Values estimated by a neural network

We ran ML-HSE06 hybrid DFT on Rb2Zn2Hg in C2/c and found that its estimated bandgap is 0.00 eV. We ran ML-r2SCAN meta-GGA on Sr3Ni2Ga9 in Immm and found that its intrinsic resistivity at 300 K is 35.8 micro-ohm cm. We ran ML-r2SCAN+rVV10 on GeS3H2 in Imm2 (temperature: 300) and found that its isotopically pure average lattice thermal conductivity at 300 K (r2SCAN, BTE) is 6.0 W/(m·K). When O vacancy diffusion in Zn2Sr3O5 in P2_1 (ion charge: -2, path: the easiest) is calculated with ML-HSE06 on a learned potential's paths, the Em is 0.71 eV. When amorphous Si-Ta-O-N (cation ratio Si:Ta = 59:41, N/(N+O) = 0.21) is calculated with ML-HSE06 hybrid DFT (remark: a learned potential made the glass), the estimated E_gap (incl. tail states) is 3.55 eV. When a W5Ti4N9(041) slab in Cmmm is calculated with ML-r2SCAN meta-GGA, the work function Φ is 4.00 eV. When a pair of O_Se and Se_O antisite defects in Dy2O2Se in P-3m1 (charge: 0) is calculated with ML-r2SCAN meta-GGA, the ΔE for site exchange of a nearby atom pair is 3.94 eV. We ran ML-r2SCAN meta-GGA on KTaOCl4 in C2 and found that its high-frequency dielectric constant ε∞ (r2SCAN) is 3.22.